Estimates only: a machine-learned model predicted what each named method would give, and no value below is a calculation or measurement. Some random noise has been added.

With the ML-estimated DFT-r2SCAN functional, the relaxed film-substrate work of separation for wurtzite-type gallium nitride (11-20) coated with antimony(0001), with S at an areal density of 7.9 nm^-2 at the boundary (remark: not checked against measurements) works out to 0.21 J/m2.
The predicted relaxed film-substrate work of separation for an interface holding F impurities at 6.5e14 cm⁻² between copper(111) and Ti-terminated 211 MAX-type Ti2SC(0001) (remark: not checked against measurements), using ML-estimated DFT-r2SCAN, is 0.7 J/m2.
The short answer is that the ML-estimated DFT-r2SCAN relaxed work of adhesion for a film of lead(111) on X1 oxyorthosilicate-type lanthanum oxyorthosilicate (100) with H at a dose of 6.7e14 cm^-2 at the interface (remark: not checked against measurements) is 0.1 J/m2.
The relaxed work of separation (cost per unit area of detaching the film, with the impurity on the more favourable face) that ML-estimated DFT-r2SCAN assigns to an interface holding Cl impurities at 6.1e14 cm⁻² between silver(001) and fluorite-type cobalt disilicide (111) (remark: not checked against measurements) is 0.0 J/m2.
The ML-estimated r2SCAN+rVV10 value of the separation energy per unit area (after relaxation, impurity kept on the side that minimizes the energy) for AgMg(110) on rutile-type iridium oxide (100) with 1.4e15 H atoms per square centimetre trapped beneath the film (remark: this method has passed no lab check, and failed one on pairs that react) is 2.5 J/m2.
As for the interface between silver(001) and germanium dioxide (100) (rutile type) containing 0.70 ML of H (remark: this method failed a lab check: a work of adhesion's change between two substrates), the work of separation (relaxed, with the impurity staying on whichever surface gives the lower energy) with ML-estimated r2SCAN+rVV10 comes out at 0.3 J/m2.
In ML-estimated DFT-r2SCAN, the work of adhesion (energy per area to part the interface into relaxed surfaces, leaving the impurity where the energy is lower) associated with iridium(111) in contact with rutile-type osmium dioxide (110) across an interface containing S impurities at 3.3e14 cm⁻² (remark: not checked against measurements) is 0.90 J/m2.
At the ML-estimated r2SCAN+rVV10 level, the relaxed work of separation for an interface holding 2.0 atoms of Cr per square nanometre between nickel(111) and N-terminated ε-Fe2N-type ditantalum nitride (-12-11) (remark: this method has passed no lab check, and failed one on pairs that react) is 3.5 J/m2.
Modelling titanium nitride (001)/zirconia(100) (polar orthorhombic hafnia type) with 4.7 N atoms per square nanometre between film and substrate (remark: this method failed a lab check: a work of adhesion's change between two substrates) with ML-estimated r2SCAN+rVV10, one finds that the relaxed separation energy per unit area is about 2.1 J/m2.
The short answer is that the ML-estimated DFT-r2SCAN work of separation (relaxed separated slabs minus the joined interface, per unit area, with the impurity on its preferred side) for an overlayer of ruthenium(0001) on CrB-type tantalum monoboride (111) with 3.3 C atoms per square nanometre at the buried interface (remark: not checked against measurements) is 4.45 J/m2.
ML-estimated r2SCAN+rVV10 predicts the relaxed work of separation (cost per unit area of detaching the film, with the impurity on the more favourable face) for molybdenum(110) on Pd-terminated delafossite-type PdCoO2(0001) with 1.3e15 Cl atoms per square centimetre between them (remark: this method has passed no lab check, and failed one on pairs that react) to be about 2.4 J/m2.
If you need the relaxed separation work (lower of the values for leaving the impurity on the film or on the substrate) for an overlayer of tantalum(110) on Ti-terminated 211 MAX-type Ti2AlN(0001) with H at a coverage of 0.60 ML at the buried interface (remark: this method has passed no lab check, and failed one on pairs that react), ML-estimated r2SCAN+rVV10 gives 4.15 J/m2.
This section concerns the indium(101)-on-orthorhombic perovskite-type yttrium orthoaluminate (100) interface carrying Al at a dose of 9.6e14 cm^-2 (remark: not checked against measurements), whose relaxed interfacial work of separation in ML-estimated DFT-r2SCAN is 0.89 J/m2.
